Surrogate-model predictions for known or invented materials

Formula & Space group & Functional & Result \\
\hline
YFe6Si4 & P-6m2 & ML-DFT (r2SCAN) & average sound velocity 4.14 km s⁻¹ \\
monoclinic Ti₄NiB₂Pd & P2/m, No. 10 & ML-DFT (r2SCAN) & resistivity scaling figure of merit ρλ for the best axis 11.0 ×10⁻¹⁶ Ω m² \\